Calculated results with some random noise added

approximate HSE06 predicts that an Y–H defect pair (Y(Hf)–H(i)) in m-HfO2 has a binding energy (positive if they attract) (Y_Hf(-1) + H_i(-1) → Y_Hf–H_i(-2)) of 0.14 eV. approximate HSE06 gives Bi on Si's site next to a vacancy of Si in diamond cubic Si (Fd-3m) (remark: at or just beyond a band edge in HSE06) a transition level above valence band (+2/+1) of -0.19 eV.